Machine-learning estimates, not calculations

At the surrogate HSE06 level, the Cr_i defect paired with the C_i defect at nearest-neighbour distance in diamond shows a binding energy (positive if they attract) (between neutral defects) of 5.87 eV.
According to ML-estimated HSE06, Ga on Al's site next to interstitial Fe in corundum (Al2O3) has a pair binding energy (Ga_Al(-2) + Fe_i(0) → Ga_Al–Fe_i(-2)) of 0.78 eV.
According to ML-estimated HSE06, Te on O's site next to interstitial Na in hexagonal La2O3 has a stabilization energy of the pair in Te_O(+6) + Na_i(+1) → Te_O–Na_i(+7) of -0.46 eV.
At the estimated HSE06 level, the nearest-neighbour pair of an extra H atom between lattice sites and a single Hf atom replacing Ga in zinc-blende GaAs shows an energy released by the reaction Hf_Ga(+1) + H_i(-1) → Hf_Ga–H_i(0) of 0.86 eV.
According to estimated HSE06, a nearest-neighbor pair of a N interstitial and a C interstitial in rock-salt MgO has an energy lowering upon pairing, C_i(+2) + N_i(0) → C_i–N_i(+2) of 2.09 eV.
According to ML-HSE06, B on Si's site next to Ga on Si's site in β-Si3N4 has a binding energy at E_F = the valence band's top of 0.66 eV.
At the ML-predicted HSE06 level, the 1NN complex of one Ag atom in place of a host Hf atom with Mg on the Hf sublattice in HfO2 (Pca21) shows a binding energy (positive if they attract) (Ag_Hf(-2) + Mg_Hf(-2) → Ag_Hf–Mg_Hf(-4)) of -0.25 eV.
According to ML-predicted HSE06, a single Fe interstitial as a nearest neighbour of a vacant O site in orthorhombic Si2N2O has an energy lowering upon pairing, v_O(-1) + Fe_i(0) → v_O–Fe_i(-1) of 2.08 eV.
At the ML-estimated HSE06 level, Pt substituting for Ge directly beside As occupying one Ge site in zinc-blende SiGe (an ordered alloy) shows a binding energy of the pair in charge state 0 of 0.37 eV.
According to ML-HSE06, a single O atom replacing Si as a nearest neighbour of the O-on-Si substitution in c-Si has a neutral-state association energy of 3.03 eV.
According to estimated HSE06, Sn in place of one Si atom beside Be in place of one Si atom in α-quartz SiO2 (P3221) has a binding energy (attraction positive) for Be_Si(-1) + Sn_Si(0) → Be_Si–Sn_Si(-1) of 0.4 eV.
According to estimated HSE06, interstitial Be immediately neighbouring Zn substituting for Al in wurtzite AlN has a binding energy (attraction positive) for Zn_Al(-1) + Be_i(0) → Zn_Al–Be_i(-1) of 0.34 eV.
At the ML-HSE06 level, the nearest-neighbour configuration of Pt occupying one Si site and Hf at a site normally held by C in 4H-SiC shows a binding energy (positive if they attract) (Hf_C(+2) + Pt_Si(0) → Hf_C–Pt_Si(+2)) of 2.01 eV.
According to ML-predicted HSE06, Nb on Zn's site next to interstitial Zn in crystalline InGaZnO4, with Ga and Zn ordered in rows has an energy lowering upon pairing, Nb_Zn(+3) + Zn_i(+2) → Nb_Zn–Zn_i(+5) of -1.5 eV.
According to ML-HSE06, the W_Mo-N_i complex in 2H-MoS2 has a binding energy (positive if they attract) (W_Mo(0) + N_i(0) → W_Mo–N_i(0)) of 0.11 eV.
At the ML-HSE06 level, an interstitial Ga atom and the Ga interstitial side by side in beta-Ga2O3 (C2/m) shows a binding energy (positive if they attract) (Fermi level at the conduction band's bottom) of 0.69 eV.
At the ML-HSE06 level, C on N's site next to Ge on B's site in cubic BN shows a binding energy of the neutral pair of 5.95 eV.
According to ML-estimated HSE06, the 1NN complex of Li occupying one Zn site with C at a site normally held by O in wurtzite ZnO (P63mc) has an energy gain upon C_O(+1) + Li_Zn(-1) → C_O–Li_Zn(0) of 1.11 eV.
At the estimated HSE06 level, Fe on Sn's site next to La on Sn's site in rutile SnO2 shows a pair binding energy at total charge 0 of 0.88 eV.
According to estimated HSE06, Mn at an interstitial site immediately neighbouring a single Ag atom replacing Cd in zinc-blende CdTe has a binding energy at E_F = mid-gap of 0.54 eV.
At the surrogate HSE06 level, a potassium atom at an interstitial site beside calcium replacing a gallium atom in CuAu-type InGaAs2 (an ordered alloy) shows a binding energy of the complex formed via Ca_Ga(-1) + K_i(+1) → Ca_Ga–K_i(0) of 0.41 eV.
According to ML-estimated HSE06, a Li atom at an interstitial site beside an O vacancy in bixbyite In2O3 has a binding energy of the neutral pair of -0.02 eV.
According to estimated HSE06, La on In's site next to interstitial Li in zinc-blende InP (F-43m) has a binding energy (positive if they attract) (between neutral defects) of 0.08 eV.
At the ML-estimated HSE06 level, the W_Zr-N_i complex in monoclinic ZrO2 shows a defect-pair binding energy for W_Zr(+2) + N_i(-1) → W_Zr–N_i(+1) of 1.24 eV.